Machine-learning estimates, not calculations

3C-SiC, germanium replacing a silicon atom paired with an extra, interstitial cobalt atom / ML-HSE06 (remark: shallow levels aren't counted) / location of ε(+2/+1) above the valence band edge 0.62 eV
rutile GeO2 (space group P42/mnm), complex of Ta on the Ge site and a N atom at an interstitial site / ML-predicted HSE06 (remark: shallow levels aren't counted) / transition level above valence band (+3/+2) 0.55 eV
monoclinic HfO2, substitutional Ti on the Hf site in the first coordination shell of the Be_Hf substitutional defect / surrogate HSE06 (remark: shallow levels aren't counted) / transition level above valence band (+1/0) 0.66 eV
diamond, Si on the C site paired with a Li interstitial / ML-HSE06 (remark: shallow levels aren't counted) / position of the 0/-1 level above the VBM 4.41 eV
α-Al2O3, 1NN complex of Ti substituting for Al with one Re atom in place of a host Al atom / ML-predicted HSE06 (remark: shallow levels aren't counted) / ε(+1/0) − E_V 4.51 eV
diamond cubic Si (space group Fd-3m), interstitial Ni next to interstitial vanadium (V, which isn't a vacancy) / estimated hybrid DFT (HSE06) (remark: shallow levels aren't counted) / transition level above valence band (+1/0) 0.89 eV
rhombohedral perovskite LaAlO3, substitutional P on the Al site directly beside the Mg_Al substitutional defect / ML-HSE06 (remark: shallow levels aren't counted) / +1/-1 thermodynamic level (from VBM) 4.54 eV
beta-Si3N4, substitutional P on the N sublattice beside Ba at a Si site / ML-predicted HSE06 (remark: shallow levels aren't counted) / ε(+3/+1) referenced to the valence band edge 1.02 eV
hexagonal BN, F_N-Cl_i pair / ML-predicted HSE06 (remark: shallow levels aren't counted) / +1/0 ionization level above the VBM 4.29 eV
monoclinic ZrO2, Mg_Zr-Sb_Zr complex / ML-predicted HSE06 (remark: shallow levels aren't counted) / position of the +1/-1 level above the VBM 1.23 eV
beta-Ga2O3 (space group C2/m), Ca at a site normally held by Ga and C at a site normally held by Ga on neighbouring sites / ML-HSE06 (remark: shallow levels aren't counted) / +1/0 level relative to the VBM 0.97 eV
zinc-blende SiGe (space group F-43m), P_Ge substitutional defect in the first coordination shell of S on the Si sublattice, an ordered alloy / surrogate HSE06 (remark: shallow levels aren't counted) / 0/-1 charge-state transition energy above the VBM 1.09 eV
germanium, S on Ge's site next to interstitial Ni / ML-estimated HSE06 (remark: shallow levels aren't counted) / (+1/0) level measured from the valence band maximum 0.25 eV
orthorhombic Si2N2O, Nb_Si-V_O pair / estimated HSE06 (remark: shallow levels aren't counted) / E(+3/+1) − E_VBM 0.5 eV
alpha-quartz SiO2 (space group P3221), As on Si's site next to Li on Si's site / surrogate HSE06 (remark: shallow levels aren't counted) / transition level above valence band (0/-1) 2.85 eV
wurtzite GaN, P substituting for Ga next to an extra N atom between lattice sites / estimated HSE06 (remark: shallow levels aren't counted) / energy of the +3/+2 transition above the valence band top 0.28 eV